Task: estimate the ML-r2SCAN+rVV10 result for CaBrClO₂ [P1̄].
Answer: estimated band gap 2.29 eV

Task: estimate the ML-r2SCAN+rVV10 result for Cs2GdBO4 [P2/m].
Answer: estimated band gap 3.21 eV

Task: estimate the ML-r2SCAN with HSE06's shift result for amorphous Si66Ca27Mg7 oxynitride with 59% N (remark: a learned potential made the glass; this method failed a lab check).
Answer: estimated Tauc gap 4.83 eV

Q: What does ML-r2SCAN+rVV10 with HSE06 band edges give for tetragonal V₅Si₃(110) on palmierite-type Ba₃V₂O₈(011̄2) (remark: this method failed a lab check)?
A: The electron barrier is 0.76 eV.

Q: What does ML-HSE give for SrS2 [Cmce]?
A: The estimated band gap is 2.49 eV.

Q: What does an ML model of a learned potential give for glassy magnesium strontium silicon oxide (Mg₀.₅₆Sr₀.₂₄Si₀.₂O₁.₂)?
A: The density is 3.37 g/cm³.

Q: What does ML-r2SCAN+rVV10 give for the Ir(001)/LiYF₄(112) (scheelite structure) interface (remark: this method failed a lab check)?
A: The work of separation is 0.60 J/m².

Q: What does ML-r²SCAN give for glassy tantalum yttrium silicon oxide (Ta₀.₆₂Y₀.₃₃Si₀.₀₅O₂.₁₄₅) (remark: a learned potential made the glass)?
A: The formation energy is -3.16 eV/atom.

Q: What does ML-r2SCAN+rVV10 give for 1L-Bi₂Te₃ supported on Ni(100)?
A: The unrelaxed work of separation is 2.80 J/m².

Task: estimate the ML-r²SCAN result for ZnBeSe₂(011̄8) [R3m].
Answer: surface energy 0.45 J/m²

Q: What does ML-r2SCAN+rVV10 give for Pd2AgBi [Fm-3m]?
A: The bulk modulus is 132 GPa.

Task: estimate the ML-r²SCAN result for HgZnTe₂ [R3m].
Answer: mean lattice thermal conductivity with one isotope of each element at 300 K by the Boltzmann equation in r2SCAN 1.67 W/(m K)